Q: What does ML-r2SCAN give for La4RuRh intermetallic in P1, triclinic?
A: The daylight transmittance of a 10 nm film is 23.8 %.

Q: What does ML-r2SCAN give for CaMg2In4Al intermetallic in R-3m, rhombohedral?
A: The daylight transmittance of a 10 nm film is 16.1 %.

Q: What does ML-r2SCAN give for Al3Zn8Cr3Ir3Rh5 in Cm?
A: The daylight transmittance of a 10 nm film is 19.5 %.

Q: What does ML-r2SCAN+rVV10 give for Se1 Sr3 Ta1 Te1 in P21/m, monoclinic?
A: The daylight transmittance of a 10 nm film is 54.6 %.

Task: estimate the ML-r2SCAN result for LaIn3 intermetallic in Pm-3m, cubic.
Answer: daylight transmittance of a 10 nm film 21.9 %

Task: estimate the ML-r2SCAN result for Ba2Ag4Nb3Al in P-4m2.
Answer: daylight transmittance of a 10 nm film 27.8 %

Q: What does ML-r2SCAN+rVV10 give for Ca5 O1 Sb3 in I4/mcm, tetragonal?
A: The daylight transmittance of a 10 nm film is 48.0 %.

Q: What does ML-r2SCAN give for Mg4Co3CuPd4Au4 in P4/nmm?
A: The daylight transmittance of a 10 nm film is 29.4 %.

Q: What does ML-r2SCAN give for Y2MgPt intermetallic in P4/mmm, tetragonal?
A: The daylight transmittance of a 10 nm film is 34.1 %.

Task: estimate the ML-r2SCAN result for YSc3Ni2Au6 intermetallic in Cm, monoclinic.
Answer: daylight transmittance of a 10 nm film 25.3 %

Task: estimate the ML-r2SCAN result for Mg3Al5 intermetallic in P63/mmc, hexagonal.
Answer: daylight transmittance of a 10 nm film 12.0 %

Task: estimate the ML-r2SCAN result for Sr2CaPd9 intermetallic in R-3m, rhombohedral.
Answer: daylight transmittance of a 10 nm film 27.3 %

Task: estimate the ML-r2SCAN result for YNiGa6 intermetallic in P4/mmm, tetragonal.
Answer: daylight transmittance of a 10 nm film 15.2 %

Q: What does ML-r2SCAN give for As1 Ba3 La9 Rh14 in P-3, trigonal?
A: The daylight transmittance of a 10 nm film is 25.1 %.

Task: estimate the ML-r2SCAN result for Ca6 Ga7 Mg2 P9 Zn11 in R3, rhombohedral.
Answer: daylight transmittance of a 10 nm film 26.4 %

Q: What does ML-r2SCAN give for Pt4HgCdB2 (platinum mercury cadmium boride) in I-42m, tetragonal?
A: The daylight transmittance of a 10 nm film is 24.0 %.